* Sr2MnSe2F2 (R3m), (10-14) surface, from the bulk band edges: ML-HSE06 E_vac − E_CBM 1.72 eV
* Sr3Al3W2SbO14 (No. 150): ML-r2SCAN hydrostatic charge coefficient dh (absolute value) 0.16 pC/N
* Na2HgGeTe4(110) (No. 82), from the bulk band edges: ML-r2SCAN+rVV10 E_vac − E_CBM 4.14 eV
* AlGaSnO (No. 1): ML-r2SCAN+rVV10 cell volume per atom 19.0 Å^3/atom
* CeTi7O16(100) (No. 2), from the bulk band edges: ML-HSE06 E_vac − E_CBM 4.84 eV
* Na2HfSe3 (No. 12): ML-r2SCAN energy of the next conduction band above the lowest one 0.12 eV
* Zn2RhPt3 (No. 194): ML-r2SCAN imaginary part of the interband dielectric function at 3 eV 12.4
* Cu4Ag3AuF14 (P21/c): ML-r2SCAN+U vibrational contribution to the free energy at 50 K 41.9 meV atom⁻¹
* Y4NiRu (No. 97): ML-r2SCAN elastic constant C44 15.5 GPa
* La8As3PSe6 (Ibca), at 300 K: ML-r2SCAN+rVV10 mode-heat-capacity-weighted average anharmonic linewidth as a percentage of frequency 0.85
* CrRhSn (No. 12): ML-r2SCAN elastic constant C33 214 GPa
* Ge3W4O11 (No. 147): ML-r2SCAN+rVV10 magnetic moment 0.000 μB per atom